ML-r2SCAN+U gives Cu1 Mg1 O6 Sn1 V1 in P-1 an estimated electronic band gap of 1.00 eV.